Surrogate-model predictions

ML-HSE06 run on diamond-cubic Ge, P_Ge-Na_i pair finished: pair binding energy (P_Ge(+1) + Na_i(+1) → P_Ge–Na_i(+2)) = -0.36 eV
ML-predicted HSE06 run on wurtzite AlN, As in place of one N atom paired with a Ta atom occupying an Al site finished: binding energy (positive if they attract) (As_N(0) + Ta_Al(0) → As_N–Ta_Al(0)) = 0.77 eV
ML-predicted HSE06 run on low quartz (SiO2), complex of substitutional C on the Si sublattice and an I_O substitution finished: binding energy with pair and constituents neutral = 1.97 eV
ML-predicted HSE06 run on rutile GeO2, Br_O-Zr_Ge complex finished: binding energy for E_F pinned at the valence band's top = 0.08 eV